Properties predicted by machine learning for known or invented materials (not first-principles results)

MgZnSrSbN [Cmc2_1] / ML-r2SCAN+rVV10 / F_vib including zero-point energy at 100 K: 34.2 meV atom⁻¹
PdCoGe [P63mc] / ML-DFT (r2SCAN) / Debye temperature: 308 K
V6W3MnTa2 [R3m] / ML-DFT (r2SCAN) / real relative permittivity (n² − k²) at 633 nm: 4.5
Ba3Y12Te8P4Se2 [C2/m] / ML-r2SCAN+rVV10 / C44: 51.3 GPa
a-In2O3-GeO2-MgO (41.2 mol% GeO2 and 6.1 mol% MgO, balance In2O3) / ML-r2SCAN+rVV10 (remark: a learned potential made the glass) / ⟨CN_cation⟩: 5.34
interface between VNi2Ga and GaN(0001) / ML-r2SCAN with HSE06 band edges (remark: this method failed a lab check) / p-type SBH: 2.35 eV
ZrPdF [P1] / ML-DFT (r2SCAN) / S-wave velocity VS: 2.27 km/s
La4COS2 [P2/m] / ML-DFT (r2SCAN) / √⟨v_F²⟩: 5.73 ×10⁵ m/s
Sc4AuSr2Br3 [P-4m2] / ML-r2SCAN+rVV10 / DOS(EF): 0.590 per eV per atom
In6Sr5O14 [P2_1/c], point defect O_i / ML-r2SCAN with HSE06 band edges (remark: further charges may be stable) / donor ionization energy (0/+): 2.29 eV
YCoSr3O6 [P-1], temperature: 300 K / ML-r2SCAN+U / lattice thermal diffusivity (D_lat): 2.21 mm²/s
RhIr2Fe2HfLa3 [P2_1/m] / ML-DFT (r2SCAN) / C13: 76 GPa